Machine-learning estimates, not calculations

At the surrogate HSE06 hybrid DFT level, the Sb–Na complex (Sb_Be–Na_i) in wurtzite BeO (remark: shallow levels aren't counted) shows a (2+/0) CTL above the VBM of 5.67 eV. At the ML-estimated HSE06 hybrid DFT level, interstitial C next to interstitial Zn in wurtzite ZnO [P63mc] (remark: shallow levels aren't counted) shows a (4+/3+) CTL above the VBM of 0.13 eV. At the ML-estimated HSE06 hybrid DFT level, the Lu–Cl complex (Lu_C–Cl_i) in 4H-SiC [P6_3mc] (remark: shallow levels aren't counted) shows a (0/2-) CTL above the VBM of 2.89 eV. According to ML-HSE06 hybrid DFT, the Be–Cu complex (Be_Y–Cu_i) in cubic Y2O3 has a binding energy of the complex for (Be_Y-Cu_i)⁻ formed from Be_Y⁻ + Cu_i⁰ (energy cost of separating the pair) of 1.3 eV. According to surrogate HSE06 hybrid DFT, the K–Na complex (K_i–Na_i) in o-HfO2 [Pca2_1] (remark: shallow levels aren't counted) has a (0/2-) CTL above the VBM of 5.73 eV. At the surrogate HSE06 hybrid DFT level, Au_i migration in orthorhombic YF3 (+1 charge state) shows a migration barrier of 1.26 eV. According to surrogate HSE06 hybrid DFT, the Fe–vacancy complex (FeGa–VGa) in cubic GaP has a binding energy of the complex for (Fe_Ga-V_Ga)²⁻ formed from Fe_Ga⁰ + V_Ga²⁻ (energy cost of separating the pair) of 0.24 eV. At the ML-HSE06 hybrid DFT level, the S–Ta complex (SO–TaHf) in ordered Hf0.5Zr0.5O2 [Pc] (an ordered alloy) (remark: shallow levels aren't counted) shows a (3-/4-) CTL above the VBM of 5.41 eV. At the ML-predicted HSE06 hybrid DFT level, the Ga–N complex (Ga_P–N_i) in zinc blende InP shows a binding energy of the complex for (Ga_P-N_i)⁻ formed from Ga_P⁻ + N_i⁰ (energy cost of separating the pair) of 0.96 eV. According to surrogate HSE06 hybrid DFT, F on Si's site next to interstitial Fe in diamond cubic Si [Fd-3m] (remark: shallow levels aren't counted) has a (0/-) CTL above the VBM of 0.96 eV. At the ML-estimated HSE06 hybrid DFT level, Ga on Si's site next to interstitial vanadium (V, which isn't a vacancy) in Si2N2O [Cmc21] (remark: shallow levels aren't counted) shows a (+/0) CTL above the VBM of 3.2 eV. At the ML-predicted HSE06 hybrid DFT level, the In–Zr complex (InGa–ZrGa) in wurtzite GaN shows a binding energy of the complex for (In_Ga-Zr_Ga)⁺ formed from In_Ga⁰ + Zr_Ga⁺ (energy cost of separating the pair) of 0.02 eV. According to surrogate HSE06 hybrid DFT, the Ti–Co complex (Ti_B–Co_i) in B1 N1 [F-43m] (remark: shallow levels aren't counted) has a (-/2-) CTL above the VBM of 5.69 eV. According to estimated HSE06 hybrid DFT, C on O's site next to interstitial O in bixbyite In2O3 [Ia-3] (remark: shallow levels aren't counted) has a (5+/4+) CTL above the VBM of 0.57 eV. According to ML-HSE06 hybrid DFT, the B–Fe complex (BIn–FeIn) in indium gallium zinc oxide (InGaZnO4) [P2/m] (an ordered alloy) (remark: shallow levels aren't counted) has a (2+/+) CTL above the VBM of 0.14 eV. At the ML-predicted HSE06 hybrid DFT level, the Nb–vacancy complex (NbSi–VSi) in α-quartz SiO2 shows a binding energy of the complex for (Nb_Si-V_Si)²⁻ formed from Nb_Si⁰ + V_Si²⁻ (energy cost of separating the pair) of 3.98 eV. According to ML-predicted HSE06 hybrid DFT, the Ba–Li complex (BaZr–LiZr) in baddeleyite (ZrO2) has a binding energy of the complex for neutral defects (energy cost of separating the pair) of 2.1 eV. At the ML-HSE06 hybrid DFT level, the Co–Mn complex (Co_i–Mn_i) in zinc blende Si0.5Ge0.5 (an ordered alloy) shows a binding energy of the complex for (Co_i-Mn_i)⁺ formed from Co_i⁺ + Mn_i⁰ (energy cost of separating the pair) of 0.42 eV. According to ML-estimated HSE06 hybrid DFT, the Y–Zn complex (YAl–ZnAl) in wurtzite AlN [P6_3mc] (remark: shallow levels aren't counted) has a (0/-) CTL above the VBM of 1.02 eV. At the ML-estimated HSE06 hybrid DFT level, the Be–O complex (BeGa–OGa) in beta-Ga2O3 (remark: shallow levels aren't counted) shows a (+/0) CTL below the CBM of 2.77 eV. At the surrogate r2SCAN meta-GGA level, Te_i migration in zircon-type ZrSiO4 (+2 charge state) shows a migration barrier of 1.02 eV. At the ML-HSE06 hybrid DFT level, the Si–Fe complex (Si_Ge–Fe_i) in rutile GeO2 (remark: shallow levels aren't counted) shows a (2+/+) CTL above the VBM of 2.07 eV. At the ML-estimated HSE06 hybrid DFT level, the Na–Zn complex (NaSn–ZnSn) in rutile SnO2 [P4_2/mnm] (remark: shallow levels aren't counted) shows a (0/-) CTL above the VBM of 0.9 eV. According to estimated HSE06 hybrid DFT, the vacancy–Cr complex (V_S–Cr_i) in cubic ZnS (remark: shallow levels aren't counted) has a (0/-) CTL below the CBM of 0.73 eV.